Compound; Space group; Case; Functional; Remark; Ionization potential [eV]
C9H6INO; Imm2; (100) surface, from the bulk band edges; ML-r2SCAN meta-GGA; -; 5.6
ScBaLiS3(130) surface; Cmcm; from the bulk band edges; ML-HSE06 hybrid DFT; -; 5.0
NaDyW2O8 (sodium dysprosium tungstate); P212121; (001) facet, from the bulk band edges; ML-HSE06 hybrid DFT; 4f levels left out; 9.1
GaAsSe; R-3m; (0001) surface, from the bulk band edges; ML-HSE06 hybrid DFT; -; 5.3
Cs2OsCl6; I4mm; (001) surface, from the bulk band edges; ML-r2SCAN+rVV10; -; 5.0
Sr15SbP6N3; C2/m; (11-2) surface, from the bulk band edges; ML-HSE06 hybrid DFT; -; 2.8
Ra2BiTaO6; C2/m; (201) surface, from the bulk band edges; ML-HSE06 hybrid DFT; -; 4.1
CuGeO3 (copper germanate); P21/c; (10-2) facet, from the bulk band edges; ML-r2SCAN meta-GGA; -; 6.7